Surrogate-model predictions

1. Ce(001) on WO₂(100) (tugarinovite structure): surrogate r2SCAN+rVV10 (remark: this method has passed no lab check, and failed one on pairs that react) interfacial cleavage energy 2.7 J/m²
2. tetragonal MoO₂(100) on cubic LaZn(110): surrogate r2SCAN+rVV10 work of separation (WoS) 2.16 J/m²